EuPaO4 in P2/c
functional: ML-DFT (r2SCAN)
frequency of the uppermost LO branch as q → 0: 677 1/cm

glassy C-N-B-Mg (23 at.% N, 17 at.% B and 14 at.% Mg, balance C, ρ = 2.934 g/cm³)
functional: ML-r2SCAN+rVV10
remark: a learned potential made the glass
mean bond length: 1.625 Å

LaIrCuGa2 in P4/nmm
functional: ML-DFT (r2SCAN)
Fermi-level density of states: 0.538 per eV per atom

MnFeO(SeO3) in P21, monoclinic
functional: ML-r2SCAN+U+rVV10
FM stabilisation energy against the most favourable competing order: -165 meV per magnetic atom

Zr5VMn4 in Ibam, orthorhombic
functional: ML-DFT (r2SCAN)
hydrostatic bulk modulus: 76 GPa

CdY3As8 in R3m
functional: ML-DFT (r2SCAN)
interband part of Im ε(ω) at a photon energy of 0.75 eV: 18.9

CdPdO3 in R-3
functional: ML-r2SCAN and HSE06
wavenumber of the most intense infrared band: 560 1/cm

Ni2CuAs in I4/mmm, tetragonal
functional: ML-DFT (r2SCAN)
interband part of Im ε(ω) at a photon energy of 0.5 eV: 28.7

Li3Sb(111) [Fm-3m] grown on Ag3Sn(100) [Pmmn], lattice match 2
functional: ML-r2SCAN+rVV10
shortest nearest-neighbour distance across the interface: 2.62 Å

Sr3AgY4 in Pmmn, orthorhombic
functional: ML-DFT (r2SCAN)
elastic stiffness C33: 46 GPa

Sr5OS4 in I4
functional: ML-r2SCAN+rVV10
elastic stiffness C11: 107 GPa

TiV3Al2C2 in P3m1
functional: ML-DFT (r2SCAN)
hydrostatic bulk modulus: 176 GPa